Estimated by a model fitted to DFT

| Formula | Symmetry | System | Theory | Remark | Result |
|---|---|---|---|---|---|
| wurtzite GaN | P63mc | Nb_Ga substitution beside an As_N substitution | ML-estimated HSE06 | shallow levels aren't counted | +1/0 level, VBM-referenced 2.59 eV |
| α-quartz SiO2 | - | Mg_Si-Sc_Si pair | ML-estimated HSE06 | - | complex binding energy for total charge 0 2.72 eV |
| β-Ga2O3 | - | Sr_Ga-Y_Ga pair | ML-estimated HSE06 | - | pair binding energy (Sr_Ga(-1) + Y_Ga(0) → Sr_Ga–Y_Ga(-1)) 0.03 eV |
| GeO2 | - | Cd(Ge) diffusing via V(Ge), q = -6, rutile | ML-estimated r2SCAN | - | long-range migration barrier 2.41 eV |
| monoclinic HfO2 | P21/c | complex of W substituting for Hf and interstitial Ni | ML-HSE06 | - | binding energy (attraction positive) for W_Hf(-1) + Ni_i(0) → W_Hf–Ni_i(-1) 0.74 eV |
| GaSb | F-43m | vacancy-mediated Ti diffusion, zinc-blende, on Ga's site, paired with a vacancy of Ga, charge -4 | ML-predicted r2SCAN | - | hopping barrier for long-range diffusion 1.92 eV |
| 4H-SiC | - | Ge atom occupying a Si site next to a Pd_Si substitution | estimated HSE06 | - | binding energy in the neutral charge state -0.02 eV |
| β-Si3N4 | - | Si_N substitution paired with a chromium interstitial | surrogate HSE06 | - | binding energy (attraction positive) for Si_N(-1) + Cr_i(+1) → Si_N–Cr_i(0) 2.13 eV |
| Al2O3 | - | N atom at an interstitial site carrying total charge +1, corundum | surrogate r2SCAN | - | migration barrier 2.1 eV |
| bixbyite In2O3 | - | Ru interstitial carrying total charge 0 | surrogate r2SCAN | - | activation energy for migration 1.42 eV |
| baddeleyite (ZrO2) | - | complex of one Nb atom in place of a host Zr atom and substitutional Cl on the O site at nearest-neighbour separation | ML-HSE06 | shallow levels aren't counted | 0/-1 level relative to the VBM 4.93 eV |
| orthorhombic Si2N2O | - | V_N vacancy paired with interstitial H | ML-predicted HSE06 | shallow levels aren't counted | 0/-2 thermodynamic level below the CBM 1.24 eV |
| LaAlO3 | R-3c | Si interstitial with charge +4, rhombohedral | ML-predicted HSE06 | - | diffusion barrier 2.4 eV |
| MgO | Fm-3m | Hf substituting for Mg paired with substitutional Sc on the Mg sublattice | ML-predicted HSE06 | - | binding energy, neutral complex from neutral partners 0.6 eV |
| silicon | - | single Zn atom replacing Si and Ag substituting for Si side by side | estimated HSE06 | shallow levels aren't counted | +1/0 thermodynamic level (from VBM) 0.09 eV |
| GaAs | - | As-site P with an adjacent As vacancy in charge state -2, zinc-blende | surrogate r2SCAN | - | rate-limiting migration barrier 2.56 eV |